A fitted model's guesses (not first-principles results).

crystal; space group; theory; ΔHf [eV per atom]
tetragonal LiPa2RbS5; I4/mcm; ML-r2SCAN meta-GGA; -1.82